## CsLaMg<sub>2</sub>Si<sub>2</sub>Pb<sub>2</sub> (R-3m)
ML-LDA results
formation enthalpy: -0.3 eV per atom

## La<sub>2</sub>Be<sub>2</sub>ZrO<sub>7</sub> (P-42<sub>1</sub>m)
ML-r2SCAN results
formation enthalpy: -3.4 eV per atom